Neural-network predictions for possibly hypothetical materials (not first-principles results):

We ran ML-r²SCAN on the (01-1) surface of triclinic GeIr2O8Ti (space group P-1, No. 2) and found that its surface energy γ is 1.42 J/m2. When monoclinic Cr2S4Sc (space group C2/m, No. 12) is calculated with ML-r²SCAN, the predicted band gap is 0.00 eV. We ran ML-r²SCAN on glassy Al2O3–Y2O3–ZrO2 (55.9 mol% Al2O3, 24.3 mol% Y2O3, 19.8 mol% ZrO2) (remark: a learned potential made the glass) and found that its dielectric constant κ (static) is 12.9. When hexagonal Ga5Ni6Zn (space group P-6m2, No. 187) is calculated with ML-r²SCAN, the plasma frequency is 5.63 eV.